Machine-learning estimates, not calculations

HfZrO4 (space group Pc), B_Zr-Y_Hf pair, an ordered alloy by ML-HSE06 -> binding energy (positive if they attract) (B_Zr(-1) + Y_Hf(-1) → B_Zr–Y_Hf(-2)) 0.25 eV
rutile SnO2, substitutional S on the O sublattice paired with a missing Sn atom by ML-estimated HSE06 -> energy released by the reaction S_O(0) + v_Sn(-1) → S_O–v_Sn(-1) 3.92 eV
4H-SiC (space group P63mc), C_i-Cl_i complex by ML-HSE06 -> energy lowering upon pairing, C_i(0) + Cl_i(+1) → C_i–Cl_i(+1) 1.96 eV
tetragonal SrTiO3 (space group I4/mcm), complex of a Ge atom occupying a Ti site and P on the Ti site by estimated HSE06 -> binding energy evaluated at the conduction band's bottom -0.06 eV
polar orthorhombic HfO2, Nb on the Hf site paired with a F atom at an interstitial site by ML-predicted HSE06 -> complex binding energy for total charge -5 -0.13 eV
SiGe, ordered as zinc blende (the real alloy is random), N_Ge-Si_i complex by estimated HSE06 -> binding energy with pair and constituents neutral 2.53 eV
2H-MoS2 (space group P63/mmc), complex of tin substituting for molybdenum and zirconium substituting for molybdenum by ML-predicted HSE06 -> binding energy at E_F = mid-gap -0.5 eV
zinc-blende InP, nearest-neighbor pair of interstitial Na and N substituting for P by surrogate HSE06 -> energy lowering upon pairing, N_P(0) + Na_i(+1) → N_P–Na_i(+1) -0.01 eV